Compound, Space group, Case, Theory, Surface energy σ [J m⁻²]
B2Ga3Sb3As2, Imm2, (010) surface, ML-r²SCAN+rVV10, 0.9